Approximate values: calculated results with some random noise added.

With exchange and correlation described by approximate r2SCAN (VASP, on a learned potential's structure, coarse mesh), the segregation energy normalized by the number of defects for the Cu Σ17(223) GB with S substituted for Cu at the loose site is -0.4 eV.
In the case of a (10-11) grain boundary in Ru with interstitial C at site 3 and substitutional C at the loose site (2-fold supercell), the segregation energy normalized by the number of defects from approximate r2SCAN (Ansatz, on a learned potential's structure, mesh ang: 32) is about 0.3 eV.
For the segregation energy normalized by the number of defects for a Σ5(310) grain boundary in Cu, second form, with C in hole 2, the approximate r2SCAN (Ansatz, on a learned potential's structure, grain ang: 14, mesh ang: 32, relaxed ang: 10) value is about -0.1 eV.
Checked the approximate HSE06 (Ansatz, on a learned potential's structure, mesh ang: 24) segregation energy normalized by the number of defects for a Σ9(221) grain boundary in Mo with its roomy atom taken out and got about -0.40 eV.
We report the approximate r2SCAN segregation energy normalized by the number of defects for a Σ27(115) CSL boundary in rhodium with F substituted for both the loosely packed and the tightly packed Rh atom as about -1.76 eV.
Approximate r2SCAN (Ansatz, on a learned potential's structure, mesh ang: 32) segregation energy normalized by the number of defects for Mo Σ27(552) with a vacancy V_Mo at the loose GB site: -0.42 eV.
Property: segregation energy normalized by the number of defects; system: a Σ = 5 (210) boundary in rhodium containing sulfur in interstitial void 1; approximate r2SCAN (VASP, on a learned potential's structure, cutoff ev: 450, grain ang: 14, mesh ang: 32, relaxed ang: 10, semicore: True) value: -2.27 eV.
The segregation energy normalized by the number of defects for a Σ5(310) GB in Mo with S substituted at the expanded site (2× supercell), according to approximate r2SCAN (Ansatz, on a learned potential's structure, mesh ang: 32), is -1.90 eV.
For a Σ11(113) grain boundary in Cu with C in hole 1 and C in hole 3, in a 3-fold cell, the segregation energy normalized by the number of defects at the approximate r2SCAN (VASP, on a learned potential's structure, cutoff ev: 450, mesh ang: 32) level of theory is -0.52 eV.
Modelling a (20-23) grain boundary in Ru with O in hole 1 and O in hole 3 and O for its roomy atom with approximate LDA (VASP, on a learned potential's structure, mesh ang: 40), one finds that the segregation energy normalized by the number of defects is about -1.97 eV.
Here the segregation energy normalized by the number of defects for a Σ5(310) grain boundary in W with P in hole 1 is given by approximate LDA (VASP, on a learned potential's structure) as about -2.77 eV.
System: a Σ27(115) CSL boundary in copper with S substituted for the loosely packed Cu atom in the 2-fold cell; functional: approximate r2SCAN (Ansatz, on a learned potential's structure, coarse mesh); segregation energy normalized by the number of defects: about -0.72 eV.
System: a Σ17(410) grain boundary in W with B at interstitial site 1; functional: approximate r2SCAN; segregation energy normalized by the number of defects: -4.8 eV.
The short answer is that the approximate r2SCAN (Ansatz, relaxing) segregation energy normalized by the number of defects for a Σ11(113) grain boundary in Cu with Si in hole 1 is 0.1 eV.
The predicted segregation energy normalized by the number of defects for a Σ5(210) boundary in Cu with C segregated interstitially at both position 1 and position 2, using approximate r2SCAN (VASP, on a learned potential's structure, cutoff ev: 450, grain ang: 14, mesh ang: 48, relaxed ang: 9), is -1.23 eV.
Evaluating the segregation energy normalized by the number of defects for the S-doped Ru (10-13) GB (second structure, tight-site substitution) with approximate r2SCAN (VASP, on a learned potential's structure, coarse mesh) gives about -1.9 eV.
At the approximate r2SCAN level, the segregation energy normalized by the number of defects for the W Σ9(114) grain boundary (structure 2) with substitutional Si at the loose site is -0.3 eV.
